A fitted model's guesses for possibly hypothetical materials (not calculations):

compound; space group; theory; cohesive energy including spin-orbit coupling [eV/atom]
TiCrCo2Pt2Al2; P-4m2; ML-DFT (r2SCAN); 5.05
Rh2Ni3; R-3m, no. 166; ML-DFT (r2SCAN); 4.81
Bi3SrZn4O12; Im-3m, no. 229; ML-DFT (r2SCAN); 3.68
GaPbAgF6; P42nm, no. 102; ML-DFT (r2SCAN); 3.75
Li4BiRhO6; C2; ML-DFT (r2SCAN); 4.12
Ta3In4CuSn2Rh6; P-1; ML-DFT (r2SCAN); 5.01
Ba8P3NCl4; R-3m; ML-r2SCAN+rVV10; 4.29
Co4Mg2Sc2B; I4/mmm, no. 139; ML-DFT (r2SCAN); 4.19
Pd2Hf8Mg; P-1, no. 2; ML-DFT (r2SCAN); 5.48
Rh2BaSi2; C2/c, no. 15; ML-DFT (r2SCAN); 5.26
MnCuS2; R-3m, no. 166; ML-DFT (r2SCAN); 3.88
BaSbTe2F; P4/nmm, no. 129; ML-r2SCAN+rVV10; 3.86
GaY4PS2; R3m, no. 160; ML-r2SCAN+rVV10; 5.50
SnAl4Pt3La2; P-4m2, no. 115; ML-DFT (r2SCAN); 5.09
PdRhV; Amm2, no. 38; ML-DFT (r2SCAN); 5.04
InRhCu; Imma, no. 74; ML-DFT (r2SCAN); 4.00
AlAu3Mg4; P4/mmm, no. 123; ML-DFT (r2SCAN); 3.12
PtRu2Ir5Ti5; P-421m, no. 113; ML-DFT (r2SCAN); 6.43
In2Mg3Ba3Te3Se5; P-1, no. 2; ML-r2SCAN+rVV10; 3.76
VPt2Si; P4/mmm, no. 123; ML-DFT (r2SCAN); 5.54
SrCaBaTe3; Cmcm, no. 63; ML-r2SCAN+rVV10; 4.12
Pd2Zn6CaLi3; I4mm, no. 107; ML-DFT (r2SCAN); 2.35
Ga2Mg3Ge; P4/mmm, no. 123; ML-DFT (r2SCAN); 2.51
YAl2GeS4; P2/m; ML-r2SCAN+rVV10; 4.65